Source of all values: a machine-learned model estimating the named method's output, not calculations or measurements. Some random noise has been added.

Q: What is the ML-r2SCAN dopant segregation energy (best interface site relative to the semiconductor interior, negative if the interface is preferred) for interstitial Cl located at the Ge(001)/Au (fcc) boundary (remark: an idealized interface)? A: about -1.92 eV.
Checked the ML-r2SCAN energy of segregation (dopant at the optimal interface site minus dopant in the semiconductor) for the Gd3Si5/SiGe(110) heterointerface hosting an interstitial vanadium atom (remark: an idealized interface) and got -3.1 eV.
At the ML-HSE06 level, the binding energy (cost of moving the two defects far apart, all species neutral) for the O_i defect in the first coordination shell of one Co atom in place of a host Si atom in Si (Fd-3m) is about 0.3 eV.
For reference, the ML-r2SCAN separation energy per unit area (after relaxation, impurity kept on the side that minimizes the energy) for Cu3Au(111) deposited over Cr at a dose of 3.0e14 cm^-2 on CrB-type VB(101) (remark: not checked against measurements) is about 3.39 J/m2.
Here the segregation energy (final minus initial energy as the dopant leaves the semiconductor interior for the best interface site) for Ta at an interstitial site where PtGe2 meets Si(110) (remark: an idealized interface) is given by ML-r2SCAN as -1.51 eV.
The value we adopt for the ML-r2SCAN interface segregation energy (referenced to the dopant inside the semiconductor, negative if the best interface site attracts it) of Mg substituting for Si at an interface site in the Mo2C (ζ-Fe2N type)/SiGe(001) stack (remark: an idealized interface) is -1.7 eV.
The ML-HSE06 value of the pair binding energy for the nearest-neighbour pair of an extra Cu atom between lattice sites and Bi at a site normally held by O in Al2O3 (R-3c) (remark: all defects neutral) is about 4.16 eV.
According to ML-HSE06, the defect binding energy (pair and separate parts all uncharged, positive means bound) for a defect pair in hafnon, HfSiO4 with W at an interstitial site next to the S_i defect equals 5.4 eV.
What does ML-HSE06 give for the defect-pair binding energy (all species neutral, positive for attraction) of Cu2O in which the O monovacancy has captured one B atom in an interstitial position? 0.85 eV.
The ML-HSE06 prediction for the neutral complex binding energy of a pair of adjacent defects in zinc-blende GaP comprising a single Ag atom replacing Ga and the C interstitial is 1.5 eV.
ML-HSE06 | the Re-on-Si substitution and the Zn-on-Si substitution side by side in SiGe | pair dissociation energy (energy needed to split the neutral pair into isolated neutral defects) | about 0.6 eV
The ML-HSE06 number for the pair stabilization energy (energy saved by combining two neutral defects into a neutral complex) of the 1NN complex of one Cd atom in place of a host C atom with interstitial Zn in C (Fd-3m) is 5.00 eV.
The neutral-state binding energy obtained with ML-HSE06 for a single B interstitial directly beside the C-on-Zr substitution in zircon, ZrSiO4 is 5.2 eV.
For the work of separation (relaxed, with the impurity staying on whichever surface gives the lower energy) for the interface between Ca(001) and Ga2O3(100) (β-gallia structure) containing 5.7e14 Mg atoms per square centimetre (remark: this method failed a lab check: a work of adhesion's change between two substrates), the ML-r2SCAN+rVV10 value is about 1.7 J/m2.
The ML-r2SCAN number for the segregation energy (final minus initial energy as the dopant leaves the semiconductor interior for the best interface site) of an interface between amorphous Al2Ti2O7 and Si(001) containing one S atom in an interstitial position (remark: an idealized interface; a learned potential made the glass) is about -3.1 eV.
When a complex of Ag substituting for Ge and an extra Li atom between lattice sites at nearest-neighbour separation in GeO2 (P42/mnm) is treated with ML-HSE06, the binding energy (neutral pair relative to its separate neutral parts, positive if bound) is 3.4 eV.
